* AsAlTeS (Cc), 300 K: ML-r2SCAN lattice thermal conductivity without isotope scattering 4 W m⁻¹ K⁻¹
* amorphous Zn44Sn31Si25 oxide: ML-r2SCAN+rVV10 (remark: a learned potential made the glass) formation energy per atom (E_form) -2.0 eV per atom